Task: estimate the ML-r2SCAN meta-GGA result for orthorhombic C10ErGaMo15Ta4 (Cmcm).
Answer: C13 184 GPa